Estimated by a model fitted to DFT

Within surrogate r²SCAN+rVV10, Pd(100) on Nb(100) is found to have a work of separation of 4.7 J/m².
SrGa₄(112) on Cu₂SnTe₃(010) was studied in surrogate r²SCAN+rVV10, where its work of separation equals 0.9 J/m².
Pd₇Se₂(001) on AuZn(110) was studied in surrogate r²SCAN+rVV10, where its work of separation equals 2.2 J/m².
Within surrogate r²SCAN+rVV10, AlAsO₄(01-12) on CaO(100) is found to have a work of separation of 1.3 J/m².
cubic CdS(100) on ZnAl₂O₄(100) was studied in surrogate r²SCAN+rVV10, where its work of separation equals 2.1 J/m².
Within surrogate r²SCAN+rVV10, BeO(10-10) on YNiBi(110) is found to have a work of separation of 0.9 J/m².
Y₂C(0001) on HfB₂(0001) was studied in surrogate r²SCAN+rVV10, where its work of separation equals 4.3 J/m².
Within surrogate r²SCAN+rVV10, P(010) on BeTe(110) is found to have a work of separation of 0.2 J/m².
TaRu(101) on TiO₂(100) [P4₂/mnm] was studied in surrogate r²SCAN+rVV10 (remark: this method failed a lab check: work of separation), where its work of separation equals 2.8 J/m².
Within surrogate r²SCAN+rVV10, Nd(0001) on CuInS₂(101) (remark: this method failed a lab check: work of separation) is found to have a work of separation of 2.4 J/m².
Within surrogate r²SCAN+rVV10, SrS(100) on Rb₂Te(111) is found to have a work of separation of 0.2 J/m².
NdB₆(111) on Fe₃O₄(111) was studied in surrogate r²SCAN+rVV10, where its work of separation equals 2.5 J/m².
Within surrogate r²SCAN+rVV10, a film of Ta(110) on B-terminated MoB₂(0001) (rhombohedral MoB₂ type) (remark: this method has passed no lab check, and failed one on pairs that react) is found to have a work of separation of 6.1 J/m².
LaPt₂(111) on La₄Ti₃O₁₂(01-12) was studied in surrogate r²SCAN+rVV10 (remark: this method failed a lab check: work of separation), where its work of separation equals 2.4 J/m².
ZrPtGe(001) on ZnSe(110) was studied in surrogate r²SCAN+rVV10 (remark: this method failed a lab check: work of separation), where its work of separation equals 1.1 J/m².
Within surrogate r²SCAN+rVV10, a film of Ti(0001) on B₂O₃(01−11) (trigonal boria type) (remark: this method failed a lab check: a work of adhesion's change between two substrates) is found to have a work of separation of 1.4 J/m².